Estimated by a model fitted to DFT

W (110) (Im-3m) on top of BaB2O4 (11-20) (R3c)
functional: ML-r²SCAN+rVV10
remark: this method failed a lab check: work of separation
work of separation: 1.07 J/m²